At the ML-r2SCAN level, CdAl2O4(11-20) surface [R-3] shows an E_vac − E_VBM of 6.23 eV.
At the ML-r2SCAN level, LuAgO2(01-12) surface [R-3m] shows an E_vac − E_VBM of 5.30 eV.
At the ML-r2SCAN+D4 level, Ge3As2Te6(0001) surface [R-3m] shows an E_vac − E_VBM of 4.68 eV.
According to ML-r2SCAN, the (010) surface of Pb5La2S8 [C2/m] has an E_vac − E_VBM of 4.84 eV.
At the ML-r2SCAN level, LaY2GaO6(4-11) surface [P1] shows an E_vac − E_VBM of 5.38 eV.
At the ML-r2SCAN+rVV10 level, ZnInAlTe4(100) surface [I-4] shows an E_vac − E_VBM of 5.51 eV.
According to ML-r2SCAN+D4, Li2HfBr6(0001) surface [R-3] has an E_vac − E_VBM of 7.51 eV.
According to ML-r2SCAN, the (010) surface of Th2NbVN6 [P21/c] has an E_vac − E_VBM of 4.98 eV.
According to ML-r2SCAN, SnSe(100) surface [Pnma] has an E_vac − E_VBM of 4.68 eV.
At the ML-r2SCAN level, NaMgBr3(0001) surface [R-3] shows an E_vac − E_VBM of 7.69 eV.
At the ML-r2SCAN+rVV10 level, Li8Ac3In3Ge2Se12S2(100) surface [Fdd2] shows an E_vac − E_VBM of 4.96 eV.
According to ML-r2SCAN, the (100) surface of Ag2ZnSiTe2Se2 [C2] has an E_vac − E_VBM of 5.02 eV.
At the ML-r2SCAN level, FrAu(100) surface [Fm-3m] shows an E_vac − E_VBM of 4.64 eV.
According to ML-r2SCAN+rVV10, MgBe9Zn3HgSe14(010) surface [P-1] has an E_vac − E_VBM of 6.09 eV.
At the ML-r2SCAN+rVV10 level, Tb2Br3(100) surface [C2/m] (remark: 4f levels left out) shows an E_vac − E_VBM of 4.14 eV.
At the ML-r2SCAN level, RbTaS2(0001) surface [P6_3/mmc] shows an E_vac − E_VBM of 2.12 eV.
At the ML-r2SCAN+rVV10 level, the (100) surface of Y2Se2S [Pnma] shows an E_vac − E_VBM of 5.95 eV.
According to ML-r2SCAN, MgZrN2(120) surface [Pna2_1] has an E_vac − E_VBM of 3.70 eV.
At the ML-r2SCAN level, Ca11Al2AsP9(1-11) surface [P1] shows an E_vac − E_VBM of 3.54 eV.
At the ML-r2SCAN+rVV10 level, the (01-12) surface of InGaP2 [R3m] shows an E_vac − E_VBM of 5.44 eV.
At the ML-r2SCAN+rVV10 level, InSbO3(0001) surface [P6_322] shows an E_vac − E_VBM of 5.61 eV.
At the ML-r2SCAN level, CeThO4(111) surface [Fd-3m] shows an E_vac − E_VBM of 6.20 eV.
At the ML-r2SCAN level, InNb(P2O7)2(010) surface [Pna2_1] shows an E_vac − E_VBM of 8.41 eV.
According to ML-r2SCAN+rVV10, GaTeCl(010) surface [Pnnm] has an E_vac − E_VBM of 6.97 eV.
At the ML-r2SCAN+D4 level, CoGeS3(01-12) surface [R-3] shows an E_vac − E_VBM of 5.79 eV.
At the ML-r2SCAN level, the (0001) surface of ThSn2GeO8 [P-3] shows an E_vac − E_VBM of 7.29 eV.
According to ML-r2SCAN+rVV10, the (10-3) surface of HfZrSe2S4 [Pm] has an E_vac − E_VBM of 5.65 eV.
At the ML-r2SCAN level, Ga4SiSe4(111) surface [Pa-3] shows an E_vac − E_VBM of 5.78 eV.
According to ML-r2SCAN, LiTlF4(110) surface [I4_1/a] has an E_vac − E_VBM of 9.34 eV.
According to ML-r2SCAN+U, Cs4Fe3F10(021) surface [Cmce] has an E_vac − E_VBM of 2.84 eV.
According to ML-r2SCAN+rVV10, La3CrN5(321) surface [I4/mcm] has an E_vac − E_VBM of 3.18 eV.
According to ML-r2SCAN+rVV10, Cs3K2SnP3(110) surface [P2] has an E_vac − E_VBM of 1.80 eV.